Formula & Symmetry & System & Functional & Remark & Result \\
\hline
K2TiBr2Cl4 & I4/mmm, tetragonal & - & ML-r²SCAN+rVV10 & without LO-TO splitting & maximum zone-center phonon frequency (no LO-TO splitting) 358 cm^-1 \\
InBO3 & R-3c, rhombohedral & point defect H_i, growth conditions giving the lowest defect formation energy & ML-r²SCAN with HSE06 band edges & further charges may be stable & defect formation energy E^f for a mid-gap Fermi level 0.76 eV \\
Os (0001) in contact with MgTiO3 (0001) & - & - & ML-r²SCAN+rVV10 & this method failed a lab check & work of separation W_sep 0.85 J/m2 \\
CsRb3Sr3CaSb4 & F-43m & - & ML-r²SCAN+rVV10 & - & modulus of elasticity in shear 8.2 GPa \\
CaMnSiS4 & P21, monoclinic & - & ML-DFT (r2SCAN) & - & compression modulus 40.2 GPa \\
a-Al0.43Hf0.33Si0.24O0.714N0.714 & - & - & ML-r²SCAN with HSE06's shift & a learned potential made the glass; this method failed a lab check & predicted optical band gap (Tauc) 4.00 eV \\
SrLa7Hf4Al28 & Cmmm, orthorhombic & - & ML-DFT (r2SCAN) & - & modulus of elasticity in shear 57 GPa \\
Na4CsSi2S6 & C2, monoclinic & - & ML-r²SCAN+rVV10 & - & predicted band-gap energy 3.31 eV \\
InP2O2N3 & P21/c, monoclinic & - & ML-DFT (r2SCAN) & - & mh 2.00 m₀ \\
GeTeSe & Immm, orthorhombic & - & ML-r²SCAN+rVV10 & - & E_form -0.08 eV/atom \\
Rb3LiO3 & P-1 & - & ML-DFT (r2SCAN) & - & effective mass of electrons 0.91 m₀ \\
Mg2SrMoS6 & C2/m, monoclinic & - & ML-DFT (r2SCAN) & - & mh 1.09 m₀ \\
FrRb4F5 & I4/m & - & ML-DFT (r2SCAN) & - & effective mass of electrons 0.45 m₀ \\
Sr2HgScSe4F & Ima2, orthorhombic & (211) surface plane & ML-DFT (r2SCAN) & - & surface energy γ 0.48 J/m2 \\
LiBa3OsO6 & P-1, triclinic & - & ML-hybrid DFT (HSE06) & - & predicted band-gap energy 2.55 eV \\
TaON & C2/m & Ti on Ta's site & ML-r²SCAN with HSE06 band edges & further charges may be stable & charge-state transition level (0/-) referenced to the VBM 0.54 eV \\